# Output of a DFT surrogate for known or invented materials

compound; method; interfacial energy σ [J/m²]
TiNi2Ga contact on SiGe(110); ML-r2SCAN; 0.53
YIn contact on BeTe(001); ML-r2SCAN; -0.69
Ni5Ga3 on BeTe(001); ML-r2SCAN; 1.20
VB2 contact on AlN(0001); ML-r2SCAN; 2.60